## tetragonal YSrGe (I4/mmm)
ML-DFT (r2SCAN) results
wavelength at the reflectance minimum: 466 nm

## tetragonal Sc2MgCa2 (P4/mbm)
ML-DFT (r2SCAN) results
wavelength at the reflectance minimum: 470 nm